compound & space group & system & method & remark & result \\
\hline
CsTiAs₄AuSe₉ & P1̄ & - & ML-r²SCAN+rVV10 & - & effective mass of electrons 1.80 m0 \\
As2Se3 & P21/c & Br on Se's site & ML-DFT-HSE06 & further charges may be stable & (0/+) donor level above the valence band 1.20 eV \\
a-Ge–Sb–Se (37 at.% Ge, 21 at.% Sb and 42 at.% Se) & - & - & ML-DFT-r2SCAN & a learned potential made the glass & total dielectric constant (electronic + ionic) 24.4 \\
Th₂GeAs & R3̄m & - & ML-DFT-r2SCAN & - & predicted band-gap energy 0.00 eV \\